Rough figures, taken from calculations and perturbed at random.

Approximate r2SCAN | bromine in copper at 750 K | grain boundary segregation energy for the lowest-energy site | about -1.3 eV
The approximate HSE06 functional places the E(interstitial in Si interior) − E(main interface site) for interstitial O at the Si0.75Ge0.25/Si(001) interface (1.69×10¹⁴ per cm²) (remark: the alloy is an ordered stand-in; a nearly equal site gives another shift) at about 0.03 eV.
The approximate r²SCAN+rVV10 with HSE06 band edges functional places the valence band offset (bottom layer relative to the top layer) for Bi2Te2S on Cu2WS4 (remark: this method failed a lab check: barrier for holes) at about -0.50 eV.
The approximate HSE06+SOC change in n-type Schottky barrier height for the phosphorus dopant replacing silicon at site 3 of atomic plane 4 (coordinated by 4 Si) at the interface between silicon and amorphous Co0.50Si0.50, sample 2 is -1.02 eV.
With approximate r2SCAN, the ideal work of separation with unrelaxed surfaces for crystalline TaTiC2 on amorphous ZrO2 with 2 O/nm² between them (remark: a learned potential made the glass) is 3.7 J m-2.
The predicted segregation energy from bulk InP for interfacial Se occupying As or P lattice sites in the In0.5Ga0.5As/InP(001) heterostructure (1.43×10¹⁴ per cm²), using approximate r2SCAN, is about -0.08 eV.
The approximate HSE06 metastable trap depth E_c − E_t (2-/3-) for the complex formed by a vacant O site and F incorporated on the O sublattice (Va_O–F_O) in ordered Hf0.5Zr0.5O2 (Pc, an ordered alloy) is about 0.5 eV.
For reference, the approximate r2SCAN relative energy of the most stable configuration found at 4.52 Å separation (q = 0, closest pair set to zero) for the complex formed by W incorporated on the Hf sublattice and C incorporated on the O sublattice (W_Hf–C_O) in monoclinic HfO2 (remark: C_O–W_Hf can rearrange into a lower defect) is 3.11 eV.
Result for the complex formed by N incorporated on the O sublattice and F incorporated on the O sublattice (N_O–F_O) in ordered Hf0.5Zr0.5O2 (Pc, an ordered alloy) (remark: the host may rearrange around F_O–N_O(+6); F_O–N_O(+6) may not be converged; the host may rearrange around N_O(+5); N_O(+5) may not be converged), approximate r2SCAN level, pairing energy (F_O (q = +1) + N_O (q = +5) -> (F_O–N_O) (q = +6), energy cost of separating the pair): -0.67 eV.
Turning to interstitial B (B_i) diffusion in MoS2 (P63/mmc, bulk 2H, +1 charge state), the approximate r2SCAN barrier to migration along the (0 0 1) plane amounts to 0.73 eV.
Applied to the complex formed by interstitial H and a vacant In site (H_i–Va_In) in bixbyite In2O3 (Ia-3), approximate HSE06 gives the pairing energy (neutral defects, energy cost of separating the pair) as 2.68 eV.
The approximate HSE06 result for the trap level E_t − E_v (-/2-) of N on O's site next to Zn on In's site in bixbyite In2O3 (Ia-3) (remark: at or just beyond a band edge in HSE06) is 3.21 eV.
The approximate HSE06+SOC functional places the segregation energy with respect to a bulk site for the amorphous Ti0.33(Si,Ge)0.67 contact to Si0.5Ge0.5 with Si replaced by As at film site 7 (sample 4, neighbouring atoms 4 Ti, 2 Ge and 2 Si) at about -1.14 eV.
Q: What is the approximate r2SCAN pairing energy (Si_Ga (q = +1) + Va_N (q = -1) -> (Si_Ga–Va_N) (q = 0), energy cost of separating the pair) for Si on Ga's site next to a vacancy of N in wurtzite GaN (P63mc)? A: -0.34 eV.
The approximate r2SCAN pairing energy (Mg_Zn (q = 0) + N_O (q = +4) -> (Mg_Zn–N_O) (q = +4), energy cost of separating the pair) for Mg on Zn's site next to N on O's site in InGaZnO4 (P2/m, an ordered alloy) (remark: Mg_Zn–N_O(+4) has rearranged away from the named sites; Mg_Zn–N_O(+4) may not be converged; N_O(+4) may not be converged) is -0.54 eV.
For a system consisting of the complex formed by Si incorporated on the Al sublattice and Hf incorporated on the Al sublattice (Si_Al–Hf_Al) in rhombohedral LaAlO3, the approximate HSE06 pairing energy (neutral defects, energy cost of separating the pair) is about 0.3 eV.
For reference, the approximate dielectric-dependent hybrid+SOC valence band offset (first layer relative to the second layer) for AgNbO3/SrSn0.5Ti0.5O3 on AgNbO3(001) is 1.1 eV.
